Machine-learning estimates for real and hypothetical materials

Q: What does ML-r2SCAN+rVV10 give for a (10-1) slab of NbS4SrTl [No. 11] (from the bulk band edges)?
A: The IP is 5.63 eV.

Q: What does ML-r2SCAN+rVV10 give for a (1-11) slab of CuH20N4O6S18 [No. 2] (from the bulk band edges)?
A: The IP is 5.78 eV.

Q: What does ML-r2SCAN+U give for the (110) surface of NaMnO2 [P-1] (from the bulk band edges)?
A: The IP is 3.80 eV.

Q: What does ML-r2SCAN+U give for the (110) surface of MnWO4 [C2/m] (from the bulk band edges)?
A: The IP is 5.75 eV.

Task: estimate the ML-r2SCAN+rVV10 result for a (001) slab of ordered ZnS0.5Se0.5 [No. 122] (from the bulk band edges).
Answer: IP 5.72 eV

Task: estimate the ML-r²SCAN result for the (001) surface of TlBa2Nb3O10 [Amm2] (from the bulk band edges).
Answer: IP 5.49 eV

Task: estimate the ML-r²SCAN result for the (110) surface of Ba2MgTeO6 [Fm-3m] (from the bulk band edges).
Answer: IP 6.50 eV

Q: What does ML-HSE give for a (111) slab of AlO3Zr [No. 15] (from the bulk band edges)?
A: The IP is 3.98 eV.

Q: What does ML-r2SCAN+rVV10 give for the (11-20) surface of MgAl2As2 [R-3m] (from the bulk band edges)?
A: The IP is 4.07 eV.

Q: What does ML-r²SCAN give for the (21-1) surface of CuInHfSeS2 [P2/c] (from the bulk band edges)?
A: The IP is 4.97 eV.

Q: What does ML-r2SCAN+rVV10 give for a (100) slab of Tl2Se3 (thallium(III) selenide) [No. 15] (from the bulk band edges)?
A: The IP is 4.66 eV.

Q: What does ML-r2SCAN+U give for a (101) slab of AgFeO8Se2 [No. 12] (from the bulk band edges)?
A: The IP is 7.46 eV.